Machine-learning estimates, not calculations

## rock-salt ZrN, Sn on the Zr site paired with a Zr vacancy
ML-r2SCAN results
migration barrier: 3.58 eV

## silicon, nearest-neighbour pair of an extra Cr atom between lattice sites and Fe at an interstitial site
ML-predicted HSE06 results
energy released by the reaction Cr_i(0) + Fe_i(0) → Cr_i–Fe_i(0): 0.56 eV

## hexagonal La2O3, B on La's site next to interstitial F
ML-predicted HSE06 results
binding energy (positive if they attract) (B_La(-2) + F_i(-1) → B_La–F_i(-3)): 0.37 eV

## w-AlN, nearest-neighbor pair of a vacancy on the Al site and In on the Al site
ML-predicted HSE06 results
pair binding energy (In_Al(0) + v_Al(-2) → In_Al–v_Al(-2)): 0.16 eV

## SiC (F-43m), Ru_i(+3), 3C
surrogate r2SCAN results
long-range migration barrier: 2.91 eV

## m-HfO2, 1NN complex of Ti at a site normally held by Hf with the W-on-Hf substitution
estimated HSE06 results
remark: shallow levels aren't counted
thermodynamic charge transition level (0/-1) from the valence band: 3.81 eV

## rhombohedral LaAlO3, nearest-neighbour pair of one Ga atom in place of a host La atom and the Si_Al substitutional defect
ML-predicted HSE06 results
binding energy of the +2 complex: 0.04 eV

## zinc-blende InP (F-43m), interstitial Na next to interstitial vanadium (V, which isn't a vacancy)
ML-predicted DFT-HSE06 results
remark: shallow levels aren't counted
transition level above valence band (+3/+2): 0.36 eV

## CuAu-I ordered InGaAs2 (P-4m2), nearest-neighbor pair of a fluorine interstitial and a N_As substitution, an ordered alloy
estimated HSE06 results
binding energy (positive if they attract) (between neutral defects): 0.45 eV

## hexagonal BN, B_N-Sc_B pair
ML-HSE06 results
remark: shallow levels aren't counted
transition level above valence band (+2/+1): 1.22 eV

## β-Ga2O3 (C2/m), 1NN complex of one Mo atom in place of a host Ga atom with substitutional Zn on the Ga site
estimated HSE06 results
remark: shallow levels aren't counted
ε(+2/+1) measured down from the conduction band edge: 2.43 eV

## diamond-cubic Ge (Fd-3m), platinum in place of one germanium atom next to the germanium vacancy
ML-HSE06 results
binding energy (positive if they attract) (Pt_Ge(0) + v_Ge(-2) → Pt_Ge–v_Ge(-2)): 2.15 eV

## wurtzite GaN, complex of Be at an interstitial site and Ga at an interstitial site at nearest-neighbour separation
ML-HSE06 results
remark: shallow levels aren't counted
location of ε(+2/+1) above the valence band edge: 2.59 eV

## 2H-MoS2, complex of substitutional Sb on the Mo sublattice and a Na_i interstitial
surrogate HSE06 results
pair binding energy (Sb_Mo(-1) + Na_i(+1) → Sb_Mo–Na_i(0)): 0.44 eV

## monoclinic ZrO2, P on O's site next to Si on Zr's site
estimated HSE06 results
binding energy associated with P_O(+3) + Si_Zr(0) → P_O–Si_Zr(+3): 2.9 eV

## Sc2O3 (Ia-3), 0 state of W_Sc + V_Sc complex, bixbyite
ML-estimated r2SCAN results
migration barrier: 3.4 eV

## θ-Al2O3, substitutional Si on the Al site as a nearest neighbour of the Ti_Al substitutional defect
estimated HSE06 results
binding energy for all-neutral constituents: 1.2 eV

## HfZrO4 (Pc), Re at a site normally held by Hf as a nearest neighbour of S occupying one O site, an ordered alloy
ML-HSE06 results
complex binding energy, Re_Hf(-1) + S_O(0) → Re_Hf–S_O(-1): 0.93 eV

## zinc-blende GaP, Re on Ga's site next to interstitial Ni
ML-HSE06 results
remark: shallow levels aren't counted
transition level for +2/+1 relative to the VBM: 0.42 eV

## zinc-blende SiGe (F-43m), nearest-neighbor pair of O in place of one Ge atom and a F atom occupying a Ge site, an ordered alloy
ML-predicted HSE06 results
remark: shallow levels aren't counted
+1/0 level relative to the VBM: 0.82 eV

## beta-Si3N4 (P63/m), Fe substituting for Si beside B replacing a Si atom
ML-estimated HSE06 results
binding energy (positive if they attract) (B_Si(-1) + Fe_Si(0) → B_Si–Fe_Si(-1)): 0.38 eV

## MgO (Fm-3m), single Ga atom replacing Mg and interstitial Mn on neighbouring sites
ML-predicted HSE06 results
remark: shallow levels aren't counted
ε(+3/+2) referenced to the valence band edge: 2.62 eV

## rutile GeO2, complex of a beryllium atom occupying a germanium site and phosphorus at an oxygen site
ML-HSE06 results
remark: shallow levels aren't counted
ε(+3/+1) − E_V: 1.79 eV

## 2H-WS2 (P63/mmc), interstitial Be beside W in place of one S atom
ML-estimated HSE06 results
fixed-charge binding energy (q = +2): 0.22 eV